Provenance: each value below was estimated by a machine-learned model emulating the named method, and none was calculated or measured. Some random noise has been added.

System: an interface between YGa2 (relaxed from COD 1523117) and SiGe(110) containing the S interstitial (remark: an idealized interface); functional: surrogate r2SCAN; interface segregation energy (lowest-energy interface site minus semiconductor bulk site): -3.2 eV.
In the surrogate r2SCAN description of amorphous Lu0.8Ti0.2O1.6 on Si(001) with Al occupying one Si site at the interface (remark: an idealized interface; a learned potential made the glass), the interface segregation energy is about -0.8 eV.
Result for an interstitial Hf atom at the junction of amorphous Al2Ti2O7 and Si(001) (remark: an idealized interface; a learned potential made the glass), surrogate r2SCAN level, segregation energy (best interface site versus semiconductor bulk, negative values favour pile-up): -2.06 eV.
If you need the solute segregation energy (energy with the dopant at its preferred interface site less that with it in the semiconductor) for a single vanadium interstitial at the interface of Si(111) with an overlayer of VCoSi (remark: an idealized interface), surrogate r2SCAN gives -1.8 eV.
Estimated interfacial segregation energy for Pd at an interstitial site at an interface site in the Cr/Si(001) stack (remark: an idealized interface) (surrogate r2SCAN): -2.20 eV.
With surrogate r2SCAN, the bulk-to-interface segregation energy for Cu at an interstitial site at the boundary between Si(111) and a film of Hf5Si3 (Mn5Si3 type) (remark: an idealized interface) is about -1.51 eV.
Note on the Mg_Si substitutional defect at the plane of contact between Ba and Si(001) (remark: an idealized interface): segregation energy (minimum dopant energy over interface sites minus its energy within the semiconductor) with surrogate r2SCAN is about -1.82 eV.
System: a single S atom replacing Ge at the junction of amorphous Al2Si2O7 and Ge(001) (remark: an idealized interface; a learned potential made the glass); functional: surrogate r2SCAN; interfacial segregation energy (energy at the preferred interface site, taking the semiconductor interior as zero): -2.7 eV.
This section concerns the CuAl/Si(001) interface with the Zr interstitial (remark: an idealized interface), whose interfacial segregation energy in surrogate r2SCAN is -2.7 eV.
At the surrogate r2SCAN level, the segregation energy (best interface site versus semiconductor bulk, negative values favour pile-up) for Hf5Si3 on Si(111) with Pd at an interstitial site at the interface (remark: an idealized interface) is about -1.47 eV.
The surrogate r2SCAN number for the minimum segregation energy (interface minus semiconductor interior, at the most favourable site) of the vanadium interstitial in the interfacial region of Er5Si3 (Mn5Si3 type)/Si(001) (remark: an idealized interface) is -1.73 eV.
For N on the Si sublattice at the plane of contact between Rh2Sb and Si(001) (remark: an idealized interface), the dopant segregation energy (best interface site relative to the semiconductor interior, negative if the interface is preferred) expected from surrogate r2SCAN is -1.6 eV.
At the surrogate r2SCAN level, the segregation energy (final minus initial energy as the dopant leaves the semiconductor interior for the best interface site) for one Te atom in place of a host Ge atom at the plane of contact between Zr5Si3 and Ge(110) (remark: an idealized interface) is about -2.62 eV.
Entry for a single Al atom replacing Si at the boundary between Si(001) and a film of Zr5Ge3 (Mn5Si3 type) (remark: an idealized interface): surrogate r2SCAN bulk-to-interface segregation energy = -2.3 eV.
